Machine-learning estimates, not calculations

orthorhombic HfTe5(010) on a cubic PtSn2(111) substrate
functional: estimated r2SCAN+rVV10
interface separation energy: 0.4 J/m^2

Pnma BaCl2(100) on P42/mnm SnO2(110)
functional: estimated r2SCAN+rVV10
interface separation energy: 0.8 J/m^2

rhombohedral Ti2O3(0001) on a hexagonal ZrNi3(0001) substrate
functional: estimated r2SCAN+rVV10
interface separation energy: 2.8 J/m^2

P63/mmc Ti(10-11) on Im-3m W(100)
functional: estimated r2SCAN+rVV10
interface separation energy: 6.1 J/m^2

Cmcm NiB(010) on P63/mmc Zr(10-10)
functional: estimated r2SCAN+rVV10
interface separation energy: 3.8 J/m^2

rhombohedral GeSb2Te4(0001) on a cubic Si(110) substrate
functional: estimated r2SCAN+rVV10
interface separation energy: 0.7 J/m^2

cubic InTe(110) on a cubic Nb3Ge(110) substrate
functional: estimated r2SCAN+rVV10
interface separation energy: 2.6 J/m^2

orthorhombic Sb2S3(100) on a rhombohedral RbLaO2(10-14) substrate
functional: estimated r2SCAN+rVV10
interface separation energy: 0.4 J/m^2

Fm-3m Ag(110) on R-3m TlBiS2(10-14)
functional: estimated r2SCAN+rVV10
remark: this method failed a lab check: work of separation
interface separation energy: 1.1 J/m^2

LiF(110) (rock salt structure)/Al3Sc(111) interface
functional: estimated r2SCAN+rVV10
remark: this method failed a lab check: a work of adhesion's change between two substrates
work of interfacial separation per unit area: 0.6 J/m^2

Pnma FeB(001) on Fm-3m InTe(100)
functional: estimated r2SCAN+rVV10
interface separation energy: 1.4 J/m^2

hexagonal TaS2(0001) on a cubic PdAs2(100) substrate
functional: estimated r2SCAN+rVV10
interface separation energy: 0.7 J/m^2

orthorhombic Ga(111) on a hexagonal InN(11-20) substrate
functional: estimated r2SCAN+rVV10
remark: this method failed a lab check: work of separation
interface separation energy: 2 J/m^2

P63mc ZnO(11-20) on Pnma ScAlO3(001)
functional: estimated r2SCAN+rVV10
interface separation energy: 1.4 J/m^2

cubic YB12(110) on an orthorhombic CaTi2O4(001) substrate
functional: estimated r2SCAN+rVV10
interface separation energy: 2.5 J/m^2

orthorhombic ZrSi(010) on a hexagonal V2AlC(0001) substrate
functional: estimated r2SCAN+rVV10
interface separation energy: 4.5 J/m^2

cubic ThN(100) on a tetragonal In(001) substrate
functional: estimated r2SCAN+rVV10
interface separation energy: 1.5 J/m^2

hexagonal GaS(0001) on a cubic CaTe(100) substrate
functional: estimated r2SCAN+rVV10
interface separation energy: 0.2 J/m^2

hexagonal C(0001) on a tetragonal Nb5Se4(110) substrate
functional: estimated r2SCAN+rVV10
interface separation energy: 0.3 J/m^2

Fd-3m LaMg2(111) on Fm-3m Rh(111)
functional: estimated r2SCAN+rVV10
interface separation energy: 3.9 J/m^2

orthorhombic Sb2S3(100) on a tetragonal Ba2ZrS4(001) substrate
functional: estimated r2SCAN+rVV10
interface separation energy: 0.4 J/m^2

Fm-3m Ag(100) on Pm-3m YZn(100)
functional: estimated r2SCAN+rVV10
interface separation energy: 2.4 J/m^2

O-terminated PdCoO2(0001) (delafossite structure)/W(110) interface
functional: estimated r2SCAN+rVV10
remark: this method has passed no lab check, and failed one on pairs that react
work of interfacial separation per unit area: 4.3 J/m^2

rhombohedral KSmS2(10-14) on a cubic PbS(110) substrate
functional: estimated r2SCAN+rVV10
interface separation energy: 0.5 J/m^2

cubic CsCl(110) on an orthorhombic Nd2S3(101) substrate
functional: estimated r2SCAN+rVV10
interface separation energy: 0.5 J/m^2

P63/mmc Ti2GaC(0001) on P63mc CdS(0001)A
functional: estimated r2SCAN+rVV10
remark: this method failed a lab check: work of separation
interface separation energy: 3.8 J/m^2

rhombohedral AgInO2(11-20) on an orthorhombic AlInN2(010) [wurtzite (10-10)] substrate
functional: estimated r2SCAN+rVV10
interface separation energy: 2.4 J/m^2

Pmmn CuTe(001) on P-3m1 SnSe2(0001)
functional: estimated r2SCAN+rVV10
remark: this method failed a lab check: work of separation
interface separation energy: 0.3 J/m^2

TiAl(101) on Ta2Si(112) (CuAl2 structure)
functional: estimated r2SCAN+rVV10
remark: this method has passed no lab check, and failed one on pairs that react
work of interfacial separation per unit area: 3.7 J/m^2

tetragonal TaRu(101) on a tetragonal Hf3Ge2(100) substrate
functional: estimated r2SCAN+rVV10
interface separation energy: 3.7 J/m^2

Fm-3m CoSi2(111) on R3m MoS2(0001)
functional: estimated r2SCAN+rVV10
remark: this method failed a lab check: work of separation
interface separation energy: 0.4 J/m^2

Pm-3m LuMg(110) on Fm-3m PbF2(111)
functional: estimated r2SCAN+rVV10
remark: this method failed a lab check: work of separation
interface separation energy: 2.2 J/m^2